Machine-learning estimates, not calculations

1. 3C-SiC, Ag_C-Te_C pair: surrogate HSE06 defect-pair binding energy for Ag_C(0) + Te_C(+2) → Ag_C–Te_C(+2) 0.52 eV
2. ferroelectric orthorhombic HfO2, first-neighbour pair formed by Y occupying one Hf site and substitutional Cd on the Hf site: ML-estimated HSE06 binding energy (positive if they attract) (Cd_Hf(-2) + Y_Hf(-1) → Cd_Hf–Y_Hf(-3)) -0.25 eV